# Values estimated by a neural network (not first-principles results)

Compound, Functional, Remark, Mass density ρm [g/cm^3]
amorphous As7In8Se78Sc7, ML-r²SCAN+rVV10, a learned potential made the glass, 4.54
a-Fe67Nb19B14, ML-r2SCAN, a learned potential made the glass, 7.76
melt-quenched amorphous 50CaO·38.9SiO2·11.1In2O3, ML-r²SCAN+rVV10, a learned potential made the glass, 3.65
amorphous Si39Ba36Ir25 oxide, ML-r²SCAN+rVV10, a learned potential made the glass, 5.13
melt-quenched amorphous (Bi2O3)0.86(B2O3)0.14, ML-r²SCAN+rVV10, a learned potential made the glass, 8.00
amorphous Si46Hf28Ta14Nb12 oxide, ML-r²SCAN+rVV10, a learned potential made the glass, 4.97
melt-quenched amorphous W11Si77B12, ML-r2SCAN, a learned potential made the glass, 5.15
melt-quenched amorphous Al0.79La0.21O1.018N0.321, ML-r²SCAN+rVV10, a learned potential made the glass, 4.03
amorphous S77Al23 oxynitride with 62% N, ML-r²SCAN+rVV10, a learned potential made the glass, 3.16
melt-quenched amorphous 63.2SiO2·24.9CaO·8.3TiO2·3.6Y2O3, ML-r²SCAN+rVV10, a learned potential made the glass, 2.87
melt-quenched amorphous 53.6ZnO·19In2O3·27.4SiO2, ML-r²SCAN+rVV10, a learned potential made the glass, 5.25
amorphous Si84Al12P4 oxide, ML-r²SCAN+rVV10, a learned potential made the glass, 2.26
amorphous Al40Sn25Zn22Zr13 oxide, ML-r²SCAN+rVV10, a learned potential made the glass, 5.01
melt-quenched amorphous 21.7Nb2O5·38.5ZnO·37.3GeO2·2.5Ga2O3, ML-r²SCAN+rVV10, a learned potential made the glass, 4.70
a-Ni71Ta21B8, ML-r2SCAN, a learned potential made the glass, 11.49
melt-quenched amorphous 43.1La2O3·29.3Sc2O3·27.6HfO2, ML-r²SCAN+rVV10, a learned potential made the glass, 6.13